Machine-learning estimates, not calculations

crystal, theory, remark, ideal work of separation [J/m2]
Fd-3m Bi2Ru2O7(100) on Cmcm BaPd(010), ML-predicted r²SCAN+rVV10, -, 2.2
trigonal Ni2In3(10-10) with a bcc Na(100) overlayer, ML-predicted r²SCAN+rVV10, -, 1.4
tetragonal CdSnP2(100) with a NiAs-type RhTe(10-10) overlayer, ML-predicted r²SCAN+rVV10, this method failed a lab check: work of separation, 1.1
orthorhombic CaBr2(110) with an orthorhombic TiGe2(010) overlayer, ML-predicted r²SCAN+rVV10, this method failed a lab check: work of separation, 0.4
tetragonal Sr4As2O(001) with a β-W(110) overlayer, ML-predicted r²SCAN+rVV10, this method failed a lab check: work of separation, 2
La(001)–HfSi2(101) interface, ML-predicted r²SCAN+rVV10, "this method has passed no lab check, and failed one on pairs that react", 2.5
Cr(110)–LaInO3(010) interface, ML-predicted r²SCAN+rVV10, this method failed a lab check: a work of adhesion's change between two substrates, 3
cubic Fe(110) with a fcc Pt(110) overlayer, ML-predicted r²SCAN+rVV10, -, 5
Pm-3m LuMg(100) on R-3m RbLaO2(0001), ML-predicted r²SCAN+rVV10, this method failed a lab check: work of separation, 0.2
R-3m RbDyO2(10-14) on Ibam Ba2ZnSb2(011), ML-predicted r²SCAN+rVV10, -, 0.7
tetragonal HfH2(101) with a tetragonal FeNi(101) overlayer, ML-predicted r²SCAN+rVV10, -, 3.2
monoclinic BiVO4(11-1) with a cubic La(100) overlayer, ML-predicted r²SCAN+rVV10, this method failed a lab check: work of separation, 2.8